| Formula | Symmetry | System | Method | Remark | Result |
|---|---|---|---|---|---|
| TbHg(110) grown on CdSnP2(110) | - | - | ML-r²SCAN+rVV10 | this method failed a lab check | separation work 2.02 J/m^2 |
| Al3La3Sb4ScY | Cmcm | (021) surface plane | ML-r2SCAN meta-GGA | - | work function 3.54 eV |